Ti₄WC₄Co [#9], (010) face by ML-r2SCAN meta-GGA → E_surf 2.19 J/m2
HfScP₂ [#166] by ML-r2SCAN meta-GGA → bulk modulus B 127 GPa